Surrogate-model predictions

Crystal, Method, Remark, Result
LaMg (100) (Pm-3m) covered by SrHg (111) (Pm-3m), estimated r²SCAN+rVV10, -, work of separation (WoS) 1.49 J/m^2
Ni2B (110) (I4/mcm) covered by CuAl (001) (C2/m), estimated r²SCAN+rVV10, -, work of separation (WoS) 4.15 J/m^2
K3OI (110) (Pm-3m) covered by CdTe (110) (F-43m), estimated r²SCAN+rVV10, -, work of separation (WoS) 0.24 J/m^2
film of Ga (010) on molybdenum disilicide-structured MoSi2 (101), estimated r²SCAN+rVV10, "this method has passed no lab check, and failed one on pairs that react", interfacial cleavage energy 2.34 J/m^2